Properties predicted by machine learning for possibly hypothetical materials (not simulated directly):

ML-r2SCAN+rVV10 with HSE06 band edges run on monolayer ZrNCl on Cu3Au(111) (remark: this method failed a lab check) finished: Schottky barrier to the conduction band = 0.23 eV